Rough figures, taken from calculations and perturbed at random

Crystal & Symmetry & System & Method & Remark & Result \\
\hline
wurtzite AlN & P63mc & Y on Al's site next to interstitial H & approximate HSE06 hybrid DFT & - & binding energy (positive if they attract) (Y_Al(0) + H_i(-1) → Y_Al–H_i(-1)) 0.87 eV \\
baddeleyite-type HfO2 & - & Zr substitutional on Hf next to a Zr substitutional on Hf & approximate HSE06 hybrid DFT & - & binding energy (positive if they attract) (Fermi level at mid-gap) -0.24 eV \\
4H-SiC & P6_3mc, hexagonal & H interstitial next to a H interstitial & approximate HSE06 hybrid DFT & - & binding energy (positive if they attract) (between neutral defects) 2.64 eV \\
diamond cubic Si & - & F interstitial next to substitutional Pt & approximate HSE06 hybrid DFT & - & binding energy (positive if they attract) (Pt_Si(0) + F_i(-1) → Pt_Si–F_i(-1)) 1.17 eV \\
beta-Ga2O3 & C2/m, monoclinic & H interstitial next to an O-site vacancy & approximate HSE06 hybrid DFT & the atom fills the vacancy & binding energy (positive if they attract) (Fermi level at the conduction band's bottom) 0.35 eV \\
zinc-blende GaAs & F-43m & B on Ga's site next to Cu on Ga's site & approximate HSE06 hybrid DFT & - & binding energy (positive if they attract) (between neutral defects) -0.08 eV \\
C & Fd-3m, cubic & C interstitial next to substitutional Si & approximate HSE06 hybrid DFT & - & binding energy (positive if they attract) (Si_C(0) + C_i(-2) → Si_C–C_i(-2)) 2.8 eV \\
wurtzite GaN & P63mc & As on N's site next to interstitial N & approximate HSE06 hybrid DFT & As_N–N_i(+3) has rearranged away from the named sites & binding energy (positive if they attract) (As_N(+1) + N_i(+2) → As_N–N_i(+3)) 1.69 eV \\
ordered Hf0.5Zr0.5O2 & Pc, monoclinic & Y substitutional on Zr next to a Ga substitutional on Hf, compositionally ordered alloy & approximate HSE06 hybrid DFT & - & binding energy (positive if they attract) (Fermi level at mid-gap) 0 eV \\
B4 ZnO & - & S substitutional on O next to an In substitutional on Zn & approximate HSE06 hybrid DFT & - & binding energy (positive if they attract) (In_Zn(+1) + S_O(0) → In_Zn–S_O(+1)) -0.19 eV \\
zinc-blende BN & - & H interstitial next to a N-site vacancy & approximate HSE06 hybrid DFT & the atom fills the vacancy; v_N–H_i can rearrange into a lower defect; v_N can rearrange into a lower defect & binding energy (positive if they attract) (v_N(+1) + H_i(+1) → v_N–H_i(+2)) 2.96 eV \\
2H-WSe2 & - & H interstitial next to a Se-site vacancy & approximate HSE06 hybrid DFT & - & binding energy (positive if they attract) (Fermi level at mid-gap) 1.18 eV \\
bixbyite In2O3 & Ia-3, cubic & O-site vacancy next to a Zn substitutional on In & approximate HSE06 hybrid DFT & - & binding energy (positive if they attract) (Zn_In(-1) + v_O(+2) → Zn_In–v_O(+1)) 1.32 eV \\
alpha-quartz GeO2 & P3121 & Hf on Ge's site next to P on Ge's site & approximate HSE06 hybrid DFT & - & binding energy (positive if they attract) (Fermi level at mid-gap) 0.39 eV \\